{"compound": "amorphous silicon scandium aluminum tantalum oxynitride (Si₀.₄₆Sc₀.₂₅Al₀.₂₃Ta₀.₀₆O₁.₆₃₄N₀.₁₀₄)", "method": "an ML model of a learned potential", "density [g/cm³]": 3.14}
{"compound": "amorphous S23Ge11Te57Se9", "method": "an ML model of a learned potential", "density [g/cm³]": 4.76}
{"compound": "amorphous arsenic-tellurium-sulfur (30 at.% As, 60 at.% Te and 10 at.% S)", "method": "an ML model of a learned potential", "density [g/cm³]": 5.24}
{"compound": "amorphous Si79Mg13Ti8 oxide", "method": "an ML model of a learned potential", "density [g/cm³]": 2.29}
{"compound": "amorphous S₀.₄₇Ge₀.₂₆Ga₀.₁₆As₀.₁₁", "method": "an ML model of a learned potential", "density [g/cm³]": 3.66}
{"compound": "amorphous Si₀.₅₇Y₀.₃₅Al₀.₀₈O₁.₇₈", "method": "an ML model of a learned potential", "density [g/cm³]": 3.36}
{"compound": "amorphous Ta₀.₄₂Y₀.₂₉Sc₀.₁₆Si₀.₁₃O₁.₉₈", "method": "an ML model of a learned potential", "density [g/cm³]": 5.81}
{"compound": "amorphous S81Al19 oxynitride with 7% N", "method": "an ML model of a learned potential", "density [g/cm³]": 2.84}
{"compound": "amorphous As78Al22 oxynitride with 33% N", "method": "an ML model of a learned potential", "density [g/cm³]": 3.90}
{"compound": "amorphous arsenic-antimony (75 at.% As and 25 at.% Sb)", "method": "an ML model of a learned potential", "density [g/cm³]": 5.18}
{"compound": "amorphous S₀.₄₂Te₀.₂₉Sb₀.₁₈Si₀.₁₁", "method": "an ML model of a learned potential", "density [g/cm³]": 4.03}
{"compound": "amorphous Al76Y24 oxynitride with 5% N", "method": "an ML model of a learned potential", "density [g/cm³]": 3.58}